Machine-learning estimates, not calculations

When a F atom occupying an O site paired with a Mg_Si substitution in zircon, ZrSiO4 is calculated with ML-estimated HSE06, the binding energy in the neutral charge state is 5.78 eV.
We ran ML-estimated HSE06 on the Pt_Si-Cl_i complex in diamond cubic Si (Fd-3m) and found that its binding energy (positive if they attract) (Fermi level at mid-gap) is 0.96 eV.
We ran surrogate HSE06 on Mg in place of one W atom paired with a Cr_i interstitial in 2H-WS2 (remark: shallow levels aren't counted) and found that its transition level above valence band (0/-1) is 0.5 eV.
We ran ML-estimated HSE06 on the Sc_Hf-W_Hf complex in polar orthorhombic HfO2 and found that its pair binding energy (Sc_Hf(-1) + W_Hf(-4) → Sc_Hf–W_Hf(-5)) is -0.41 eV.
We ran ML-predicted HSE06 on a single Co interstitial as a nearest neighbour of O occupying one N site in sinoite (Si2N2O) (remark: shallow levels aren't counted) and found that its transition level above valence band (+3/+2) is 0.17 eV.
When Sn on the La sublattice paired with a vacancy left by a missing La atom at nearest-neighbour distance in A-type La2O3 is calculated with ML-estimated HSE06, the binding energy with pair and constituents neutral is 3.67 eV.
When As at a site normally held by N and As at a site normally held by Al on neighbouring sites in wurtzite AlN is calculated with ML-HSE06, the complex binding energy with E_F at mid-gap is 0.89 eV.
We ran estimated r2SCAN on N substituting O and migrating via a O vacancy [-1] in ZnO (P63mc) (wurtzite) and found that its migration energy is 2.68 eV.
When the Ga-on-N substitution next to Si substituting for N in β-Si3N4 is calculated with ML-HSE06 (remark: shallow levels aren't counted), the ε(+1/0) − E_V is 2.95 eV.
When Nb on Ga's site next to interstitial H in zinc-blende GaP is calculated with ML-HSE06, the binding energy (positive if they attract) (Nb_Ga(0) + H_i(-1) → Nb_Ga–H_i(-1)) is 0.61 eV.
We ran estimated HSE06 on the F_i-Mn_i pair in zinc-blende ZnSe (remark: shallow levels aren't counted) and found that its transition level above valence band (+2/+1) is 0.32 eV.
When the Sb_Ti-Si_Ti complex in rutile TiO2 is calculated with ML-predicted HSE06, the energy gain upon Sb_Ti(+1) + Si_Ti(+1) → Sb_Ti–Si_Ti(+2) is 0 eV.
We ran estimated r2SCAN on vacancy-assisted Sr on Ga sites (with V_Ga) with charge -4 in Ga2O3 (C2/m) (β-phase) and found that its migration barrier is 2.42 eV.
We ran estimated r2SCAN on the interstitial Si atom in the -2 charge state in Al2O3 (R-3c) (corundum) and found that its migration barrier is 1.98 eV.
When a substitutional boron impurity at the silicon site neighboring a substitutional vanadium impurity at the carbon site in 3C-CSi (#216) is calculated with ML-estimated HSE, the binding energy for B_Si[0] + vanadium_C[+] ⇌ (B_Si–vanadium_C)[+] (energy cost of separating the pair) is 2.32 eV.
We ran surrogate HSE06 on substitutional Re on the In site with one O atom in an interstitial position as its nearest neighbour in zinc-blende InP (F-43m) and found that its binding energy for Re_In(+1) + O_i(0) → Re_In–O_i(+1) is 0.29 eV.
We ran estimated HSE06 on a Ti_Ca substitution next to interstitial manganese in fluorite CaF2 (remark: shallow levels aren't counted) and found that its ε(0/-1) referenced to the valence band edge is 8.23 eV.
We ran estimated HSE06 on a complex of fluorine on the carbon site and a germanium atom occupying a carbon site in C (Fd-3m) and found that its binding energy at E_F = the valence band's top is 1.87 eV.
When the La_Hf-Li_i complex in Hf0.5Zr0.5O2 in hafnia's polar orthorhombic form, with Hf and Zr in alternate (001) planes is calculated with ML-HSE06 (remark: shallow levels aren't counted), the ε(+2/+1) referenced to the valence band edge is 0.5 eV.
We ran ML-estimated HSE06 on Mo on Ga's site next to Si on As's site in zinc-blende GaAs (F-43m) (remark: shallow levels aren't counted) and found that its location of ε(+1/0) above the valence band edge is 0.55 eV.
We ran surrogate HSE06 on P substituting for O beside an Al_Ge substitution in rutile GeO2 (remark: shallow levels aren't counted) and found that its -1/-2 ionization level above the VBM is 2.76 eV.
We ran estimated HSE06 on the Fe_In-Mg_In pair in InGaZnO4 (P2/m) (an ordered alloy) and found that its fixed-charge binding energy for Fe_In(0) + Mg_In(-1) → Fe_In–Mg_In(-1) is 0.01 eV.
We ran ML-predicted HSE06 on B on Zr's site next to W on Zr's site in monoclinic ZrO2 and found that its charge-conserving binding energy for B_Zr(-1) + W_Zr(0) → B_Zr–W_Zr(-1) is 0.27 eV.
When vanadium hopping between interstitial positions in ordered zinc-blende SiGe (-1 charge state) is calculated with estimated HSE06, the migration barrier is 1.31 eV.
We ran ML-predicted HSE06 on the nearest-neighbour configuration of an interstitial O atom and a single Si atom replacing Ga in wurtzite GaN (P63mc) and found that its binding energy of the pair in charge state -1 is 0.96 eV.
When a Si atom occupying a Ga site paired with Zn on the Ga site in In0.5Ga0.5As, with In and Ga in alternate (001) planes (the real alloy is mostly random) is calculated with ML-predicted HSE06, the energy released by the reaction Si_Ga(+1) + Zn_Ga(-1) → Si_Ga–Zn_Ga(0) is 0.29 eV.
When the 1NN complex of one As atom in place of a host O atom with one Hf atom in place of a host Si atom in α-quartz SiO2 is calculated with ML-HSE06, the binding energy when E_F lies at the valence band's top is 3.16 eV.
When Au at a site normally held by Ge with one N atom in place of a host Ge atom as its nearest neighbour in diamond-cubic Ge (Fd-3m) is calculated with estimated HSE06, the binding energy of the -2 complex is 1.01 eV.
We ran ML-predicted HSE06 on a complex of one C atom in place of a host S atom and one Co atom in an interstitial position at nearest-neighbour separation in 2H-MoS2 (P63/mmc) (remark: shallow levels aren't counted) and found that its position of the 0/-1 level above the VBM is 0.78 eV.
When the B vacancy beside Ga on the B site in h-BN (P63/mmc) is calculated with ML-predicted HSE06 (remark: shallow levels aren't counted), the depth of the +1/0 level below the CBM is 5.45 eV.
We ran estimated HSE06 on a nearest-neighbor pair of substitutional zirconium on the beryllium sublattice and lanthanum on the beryllium site in wurtzite BeO (remark: shallow levels aren't counted) and found that its charge transition level (+3/+2) below the conduction band minimum is 4.4 eV.
When interstitial As atoms in the +1 charge state in ZnTe (F-43m) (zinc-blende) is calculated with ML-predicted r2SCAN, the rate-limiting migration barrier is 0.47 eV.